Machine-learning estimates, not calculations

{"formula": "P21/c Pd7Se2(10-1) on Fm-3m CaO(100)", "xc": "ML-predicted r2SCAN+rVV10", "remark": "this method failed a lab check: work of separation", "work per unit area to separate the interface into two free surfaces [J m⁻²]": 1}
{"formula": "ScNi₂ (110) [Fd3̄m] deposited on MgNb₂O₆ (010) [Pbcn]", "xc": "ML-predicted r2SCAN+rVV10", "remark": "this method failed a lab check: work of separation", "work per unit area to separate the interface into two free surfaces [J m⁻²]": 2.1}
{"formula": "RuP₂ (101) [Pnnm] deposited on CuAlO₂ (011̄2) [R3̄m]", "xc": "ML-predicted r2SCAN+rVV10", "work per unit area to separate the interface into two free surfaces [J m⁻²]": 1.03}
{"formula": "NdZn (110) [Pm3̄m] deposited on Cu₂SiS₃ (010) [Cc]", "xc": "ML-predicted r2SCAN+rVV10", "remark": "this method failed a lab check: work of separation", "work per unit area to separate the interface into two free surfaces [J m⁻²]": 1.87}
{"formula": "Pnma LaYO3(110) on R-3m B6P(01-12)", "xc": "ML-predicted r2SCAN+rVV10", "work per unit area to separate the interface into two free surfaces [J m⁻²]": 1.92}
{"formula": "Co₂B (110) [I4/mcm] deposited on Li (100) [Im3̄m]", "xc": "ML-predicted r2SCAN+rVV10", "work per unit area to separate the interface into two free surfaces [J m⁻²]": 2.93}
{"formula": "HfB₂ (0001) [P6/mmm] deposited on WS₂ (0001) [P6₃/mmc]", "xc": "ML-predicted r2SCAN+rVV10", "remark": "this method failed a lab check: work of separation", "work per unit area to separate the interface into two free surfaces [J m⁻²]": 2.39}
{"formula": "Hf₂Si (101) [I4/mcm] deposited on Ni (100) [Fm3̄m]", "xc": "ML-predicted r2SCAN+rVV10", "work per unit area to separate the interface into two free surfaces [J m⁻²]": 4.28}
{"formula": "Pm-3m LaZn(110) on P21/m HfS3(001)", "xc": "ML-predicted r2SCAN+rVV10", "remark": "this method failed a lab check: work of separation", "work per unit area to separate the interface into two free surfaces [J m⁻²]": 2.04}
{"formula": "TaAs (103) [I4₁md] deposited on YOF (0001) [R3̄m]", "xc": "ML-predicted r2SCAN+rVV10", "remark": "this method failed a lab check: work of separation", "work per unit area to separate the interface into two free surfaces [J m⁻²]": 0.48}
{"formula": "V (110) on HfSiO₄ (101)", "xc": "ML-predicted r2SCAN+rVV10", "remark": "this method failed a lab check: a work of adhesion's change between two substrates", "reversible work per unit area to separate the interface into two free surfaces [J m⁻²]": 2.03}
{"formula": "F-43m GaAs(110) on Pnma CaZrO3(010)", "xc": "ML-predicted r2SCAN+rVV10", "work per unit area to separate the interface into two free surfaces [J m⁻²]": 0.93}
{"formula": "I4/mmm BaO2(001) on I41/a SrZnF4(001)", "xc": "ML-predicted r2SCAN+rVV10", "work per unit area to separate the interface into two free surfaces [J m⁻²]": 0.77}
{"formula": "TiAl(101) on TiAl-ended Ti3AlC(111) (antiperovskite structure)", "xc": "ML-predicted r2SCAN+rVV10", "remark": "this method has passed no lab check, and failed one on pairs that react", "reversible work per unit area to separate the interface into two free surfaces [J m⁻²]": 3.98}
{"formula": "PtTe₂ (0001) [P3̄m1] deposited on Ba₄Ta₂O₉ (0001) [P6₃/m]", "xc": "ML-predicted r2SCAN+rVV10", "remark": "this method failed a lab check: work of separation", "work per unit area to separate the interface into two free surfaces [J m⁻²]": 0.32}
{"formula": "P63/mmc Co(0001) on Cmcm YSi(001)", "xc": "ML-predicted r2SCAN+rVV10", "work per unit area to separate the interface into two free surfaces [J m⁻²]": 2.79}
{"formula": "BaAg₂ (011) [Imma] deposited on Sc₃InN (110) [Pm3̄m]", "xc": "ML-predicted r2SCAN+rVV10", "work per unit area to separate the interface into two free surfaces [J m⁻²]": 1.64}
{"formula": "Cu (111) on MoC (101̄1)", "xc": "ML-predicted r2SCAN+rVV10", "remark": "this method has passed no lab check, and failed one on pairs that react", "reversible work per unit area to separate the interface into two free surfaces [J m⁻²]": 3.14}
{"formula": "NbSi₂ (101̄0) [P6₂22] deposited on GaP (110) [F4̄3m]", "xc": "ML-predicted r2SCAN+rVV10", "remark": "this method failed a lab check: work of separation", "work per unit area to separate the interface into two free surfaces [J m⁻²]": 1.66}
{"formula": "Ni (111) [Fm3̄m] deposited on RbH (100) [Fm3̄m]", "xc": "ML-predicted r2SCAN+rVV10", "remark": "this method failed a lab check: work of separation", "work per unit area to separate the interface into two free surfaces [J m⁻²]": 1.27}
{"formula": "P4/mbm V3B2(110) on P21 Te2O5(100)", "xc": "ML-predicted r2SCAN+rVV10", "remark": "this method failed a lab check: work of separation", "work per unit area to separate the interface into two free surfaces [J m⁻²]": 5.99}
{"formula": "K (110) on AlPO₄ (101̄2)", "xc": "ML-predicted r2SCAN+rVV10", "remark": "this method failed a lab check: a work of adhesion's change between two substrates", "reversible work per unit area to separate the interface into two free surfaces [J m⁻²]": 0.52}
{"formula": "Zr₃AlN (010) [Cmcm] deposited on MgF₂ (110) [P4₂/mnm]", "xc": "ML-predicted r2SCAN+rVV10", "remark": "this method failed a lab check: work of separation", "work per unit area to separate the interface into two free surfaces [J m⁻²]": 1.18}
{"formula": "Ti (0001) [P6₃/mmc] deposited on TiS₃ (001) [P2₁/m]", "xc": "ML-predicted r2SCAN+rVV10", "remark": "this method failed a lab check: work of separation", "work per unit area to separate the interface into two free surfaces [J m⁻²]": 3.99}